Estimates, from a fitted model

Columns: ML-estimated forbidden gap [eV]; ML-estimated rigidity modulus [GPa]; ML-estimated compression modulus [GPa]; ML-estimated melting temperature [kelvin]
Bi2Se2.9S0.1, 0.50, 19, 40, 960
FeNd0.1Bi0.9Se3O9, 2.51, 24, 45, 930
Sn0.09Pb0.91Se, 0.12, 26, 52, 1300
Ba0.86Sn0.14S, 2.83, 24, 45, 1700
orthorhombic CsY0.6La0.4ZnS3 (Cmcm), 3.31, 19, 31, 1500
Dy0.3Sm0.7ClO, 4.80, 42, 90, 1700
K2MgGeSe4 (I-4), 2.65, 12, 23, 1100
Ag3CuO2, 1.77, 9, 80, 1100
Cs0.9Rb0.1CdBr3, 4.03, 9, 17, 780
InSb0.07As0.93, 0.34, 28, 58, 1100
NiSe0.9S0.1O3, 3.73, 55, 100, 1200
Lu4Si2S3O7, 3.68, 64, 130, 2000
Bi9N2ClO18, 3.01, 21, 54, 1000
AlI3O9, 4.26, 25, 37, 760
SiTiO4, 4.21, 90, 170, 1700
Sn2Al2O7, 4.83, 110, 220, 2000